These calculated values have been blurred a little, so none is exact.

The approximate HSE06 hybrid DFT number for the partitioning energy (bulk Si0.5Ge0.5 minus bulk Si) of the oxygen interstitial defect at the interface formed by Si0.5Ge0.5 on the (111) face of silicon (1.95×10¹⁴ cm⁻²) (remark: the alloy is an ordered stand-in) is about -0.3 eV.
Approximate HSE06 hybrid DFT predicts the ΔE_seg (GaAs bulk → interface) for Zn incorporated on Al or Ga sites at the Al0.25Ga0.75As/GaAs(001) heterojunction interface (1.56×10¹⁴ cm⁻²) to be 0.01 eV.
[approximate r2SCAN+rVV10] The interface separation energy for a film of Ru (0001) on LiNbO3 (11−20) (remark: this method failed a lab check: a work of adhesion's change between two substrates) is 1.5 J m-2.
The approximate HSE06 hybrid DFT result for the E_bind for Fermi energy at the conduction band edge (positive means attraction) of N on Se's site next to Re on W's site in 2H-WSe2 (P63/mmc) (remark: the donor level of Re_W is probably too deep) is about -0.01 eV.
With the approximate HSE06 hybrid DFT functional, the E_bind for Fermi energy at mid-gap (positive means attraction) for a nearest-neighbor H_i–W_Hf pair in monoclinic hafnium oxide (#14) works out to about -0.19 eV.
Property: work of separation per unit area; system: the cubic ScPt3 (110)/hexagonal SrTa4O11 (11-20) interface (remark: this method failed a lab check: work of separation); approximate r2SCAN+rVV10 value: about 2.0 J m-2.
The short answer is that the approximate r2SCAN meta-GGA highest saddle-point energy for solute jumps for Cu migration by the vacancy mechanism in TaN (P-6m2, WC-type, on Ta's site, paired with a vacancy of Ta) (remark: 2 of the search's elastic bands or relaxations gave no result, which could hide a lower path) is 1.81 eV.
For F on O's site next to N on O's site in ZrSiO4 (I41/amd) (remark: the host may rearrange around F_O–N_O(-2); the host may rearrange around F_O(-1)), we find the approximate HSE06 hybrid DFT E_bind for Fermi level at the host's own trapped electron's level (positive means attraction) to be 0.43 eV.
Next is the cubic NbRh3 (110)/cubic BeTe (110) interface (remark: this method failed a lab check: work of separation), where approximate r2SCAN+rVV10 puts the work of separation per unit area at 3.19 J m-2.
Evaluating the ΔE_seg per defect for a Σ3 (112) twin boundary in tungsten with silicon replacing the host atom at the spacious site with approximate r2SCAN (Ansatz, on a learned potential's structure, mesh ang: 24) gives about -0.72 eV.
Applied to Zn replacing Al, Ga or In at the interface of In0.5Al0.5As grown on (001) In0.5Ga0.5As (1.44×10¹⁴ cm⁻²), approximate r2SCAN meta-GGA gives the site energy when replacing aluminum in the interior of In0.5Al0.5As, with the main interface site taken as zero as 0.1 eV.
In the approximate HSE06 hybrid DFT description of a nearest-neighbor Hf_La–Ge_La pair in hexagonal lanthanum oxide (remark: the host may rearrange around Ge_La–Hf_La(0); a level of Hf_La(0) may be missing), the E_bind for neutral defects (positive means attraction) is 2.48 eV.
Approximate HSE06 (VASP, unrelaxed) | P for Si in plane 5 (site 3, with 1 Ge and 3 Si as neighbours) at a contact of amorphous Ti0.50(Si,Ge)0.50 on Si0.5Ge0.5, wide sample 3 | electron Schottky barrier shift ΔφBn | about -0.59 eV
